# Values estimated by a neural network for possibly hypothetical materials (not simulated directly)

When amorphous Ga36Sn24S40 is calculated with an ML model of a learned potential, the density is 4.3 g/cm^3.
We ran ML-r2SCAN on Y2C on InGaAs2(110) and found that its interface energy E_int is -1.8 J/m2.